hexagonal BeO(10-10)/cubic Ge(100) stack; ML-r2SCAN+rVV10 with HSE06 band edges; barrier height for holes going from BeO to Ge: -4.59 eV
Hg7SnAs16 [#1]; ML-r2SCAN+rVV10; G: 12.3 GPa
tetragonal InBi(001) deposited on cubic Na2S(110); ML-r2SCAN+rVV10 with HSE06 band edges (remark: this method failed a lab check); n-type barrier height: 1.71 eV
Be2Sc5Ta [#65]; ML-r²SCAN; bulk modulus B0: 71 GPa
amorphous C82H18 at 2.269 g/cm³; ML-r2SCAN+rVV10 (remark: a learned potential made the glass); formation energy: 0.41 eV/atom
MnY2BaS5 [#140], vacancy on the sulfur sublattice (VS); ML-r2SCAN with HSE06 band edges (remark: further charges may be stable); acceptor ionization energy (0/−1): 2.53 eV
amorphous Ge0.7Hf0.3O2 on Ge; ML-r2SCAN with hybrid band edges (remark: a learned potential made the glass; this method failed a lab check); barrier height for electrons going from Ge to Ge0.7Hf0.3O2: 1.79 eV
Sr2ZnSb2O8 [#12]; ML-r2SCAN+U; G: 39.6 GPa
Co2La2CaC3O12 [#142]; ML-r2SCAN+U; bulk modulus B0: 119 GPa
Pt4IrRh4 [#139]; ML-r²SCAN; plasma frequency: 7.06 eV
Er3Si5/c-BN(001) interface; ML-r2SCAN with HSE06 band edges (remark: this method failed a lab check; 4f levels left out); n-type barrier height: 3.35 eV
InTi6O4N4 [P21/m], (10-3) surface; ML-r²SCAN; surface energy: 0.84 J/m2
VAgRb2Se4 [#70]; ML-r2SCAN+rVV10; E_form: -1.00 eV/atom
Ni12Al5Sc6Mg4La5 (102) [#99]; ML-r²SCAN; work function Φ: 3.33 eV
RbAsClF3 [#2]; ML-HSE; estimated Eg: 5.84 eV
amorphous La55Si37Ti8 oxide; ML-r2SCAN+rVV10 (remark: a learned potential made the glass); tensile modulus: 79 GPa